Surrogate-model predictions

[surrogate hybrid DFT (HSE06)] monoclinic hafnium oxide [P21/c, monoclinic], Nb_Hf-Nb_Hf associate: complex binding energy (positive if bound) for Nb_Hf^{•} + Nb_Hf^{•} → (Nb_Hf-Nb_Hf)^{••} = -0.13 eV
[ML-predicted hybrid DFT (HSE06)] diamond-cubic germanium [Fd-3m, cubic], Sb_Ge-Mn_i associate: complex binding energy (positive if bound) for neutral pair from neutral constituents = 0.16 eV
[ML-predicted hybrid DFT (HSE06)] bixbyite yttrium(III) oxide, manganese substituting for yttrium paired with phosphorus substituting for yttrium: complex binding energy (positive if bound) for neutral pair from neutral constituents = 1.67 eV
[surrogate hybrid DFT (HSE06)] w-aluminum nitride, Ga_N-V_Al associate: complex binding energy (positive if bound) for p-type limit, E_F = E_v = 6.19 eV
[estimated hybrid DFT (HSE06)] wurtzite GaN [P63mc], Lu on Ga's site next to Zn on Ga's site: complex binding energy (positive if bound) for Lu_Ga^{×} + Zn_Ga^{×} → (Lu_Ga-Zn_Ga)^{×} = 0.11 eV
[surrogate hybrid DFT (HSE06)] bixbyite In2O3 [Ia-3], F on O's site next to P on In's site: complex binding energy (positive if bound) for F_O^{•} + P_In^{••} → (F_O-P_In)^{•••} = -0.06 eV
[estimated hybrid DFT (HSE06)] anatase (titanium dioxide), Hf_Ti-Zn_Ti associate: complex binding energy (positive if bound) for Hf_Ti^{×} + Zn_Ti^{•} → (Hf_Ti-Zn_Ti)^{•} = 0.12 eV
[ML-predicted hybrid DFT (HSE06)] beta-Ga2O3 [C2/m], C on Ga's site next to interstitial Ga: complex binding energy (positive if bound) for C_Ga^{•} + Ga_i^{•} + e⁻ → (C_Ga-Ga_i)^{•} = 2.96 eV